| crystal | symmetry | system | theory | remark | result |
|---|---|---|---|---|---|
| K2LaF5 | Pnma | - | ML-r2SCAN meta-GGA | - | bulk modulus B_0 43 GPa |
| CdO₆V₂ | Pbcn | Li substituting for Cd, in the growth that favours it most | ML-r²SCAN with HSE06 band edges | further charges may be stable | defect formation energy with E_F halfway between the VBM and CBM 0.8 eV |
| amorphous Ge10Ga16Te74 | - | - | ML-r²SCAN+D3 | a learned potential made the glass | predicted bandgap energy with band tails omitted 0.9 eV |
| Ni2AcTaO6 | R3 | at 300 K | ML-r²SCAN+U | - | isotopically pure lattice thermal conductivity 4 W/mK |
| non-crystalline Al₂O₃/TiO₂-doped SiO₂ (13 mol% Al₂O₃ and 6.8 mol% TiO₂) | - | - | ML-r²SCAN with HSE06's shift | a learned potential made the glass; this method failed a lab check | predicted E_Tauc 4.7 eV |
| Li₂H₁₅C₁₃N₅ | P3m1 | - | ML-HSE06 hybrid DFT | - | optical permittivity ε_opt 2.6 |
| Ge₂Mn₂Ni | Pmc2₁ | - | ML-r2SCAN meta-GGA | - | bulk modulus B_0 102 GPa |
| CrPt5P | P4/mmm | neutral Pt vacancy, Pt-rich | ML-r2SCAN meta-GGA | - | ΔE_f 1.1 eV |